# Estimates from a network trained on simulations for known or invented materials

[ML-r2SCAN meta-GGA] Co3Au on amorphous SiO2 (remark: a learned potential made the glass; this method failed a lab check): EWF = 4.4 eV
[ML-r2SCAN meta-GGA] CuNb/HfO2 interface, with 7 interfacial O atoms per nm² (remark: a learned potential made the glass; this method failed a lab check): EWF = 4.6 eV